| Compound | Symmetry | System | Method | Remark | Result |
|---|---|---|---|---|---|
| Cd2GeP4 | Pnma, no. 62 | C on the P site (C_P) | ML-r2SCAN with HSE06 band edges | further charges may be stable | charge-state transition level (0/−1) referenced to the VBM 0.0 eV |
| Ni13Co6ScAs8 | Cm, no. 8 | - | ML-r2SCAN | - | ρ(300 K) 83 μΩ cm |